Learned estimates of DFT results for real and hypothetical materials (not simulated directly):

We ran ML-r2SCAN+U on silver vanadium fluoride (Ag3VF7) (space group C2/m, #12) and found that its logarithmic volume derivative of the magnetic moment is 0.0.
When Ca14In9P12Ru3 (space group Immm) is calculated with ML-r²SCAN, the logarithmic volume derivative of the magnetic moment is 1.4.
We ran ML-r²SCAN on Mo7Pt6 (space group R-3m) and found that its logarithmic volume derivative of the magnetic moment is 7.4.
When La2CrWO6 (space group Fm-3m) is calculated with ML-r2SCAN+U, the logarithmic volume derivative of the magnetic moment is 0.4.
We ran ML-r2SCAN+U on cobalt manganese vanadium oxide (CoMnV4O12) (space group C2/m, #12) and found that its logarithmic volume derivative of the magnetic moment is 0.0.
We ran ML-r²SCAN on Co4Cu3 (space group I4/mmm) and found that its logarithmic volume derivative of the magnetic moment is 0.5.
When Co2NbGa (space group Fm-3m) is calculated with ML-r²SCAN, the logarithmic volume derivative of the magnetic moment is 1.0.
When intermetallic Ni11Mo6Ir13 (space group I213, #199) is calculated with ML-r²SCAN, the logarithmic volume derivative of the magnetic moment is 5.7.
When Cd2YCu2NbO8 (space group P4/mmm, #123) is calculated with ML-r²SCAN, the logarithmic volume derivative of the magnetic moment is 0.2.
When intermetallic Ba3FeZn2 (space group P4mm, #99) is calculated with ML-r2SCAN+rVV10, the logarithmic volume derivative of the magnetic moment is 0.3.
We ran ML-r2SCAN+U on CoOF (space group P42/m, #84) and found that its logarithmic volume derivative of the magnetic moment is 0.2.
When intermetallic Ta4Cr3Al (space group P4/mmm, #123) is calculated with ML-r²SCAN, the logarithmic volume derivative of the magnetic moment is 5.7.
We ran ML-r2SCAN+U on potassium gallium chromium bromide (K2GaCrBr8) (space group P21, #4) and found that its logarithmic volume derivative of the magnetic moment is 0.1.
We ran ML-r2SCAN+U on Co3ScO8 (space group Cc) and found that its logarithmic volume derivative of the magnetic moment is 1.1.
When intermetallic YTiCu2 (space group I4mm, #107) is calculated with ML-r²SCAN, the logarithmic volume derivative of the magnetic moment is 1.7.
We ran ML-r²SCAN on Mn4Cr3FeIr2W2 (space group P4/mmm, #123) and found that its logarithmic volume derivative of the magnetic moment is 1.6.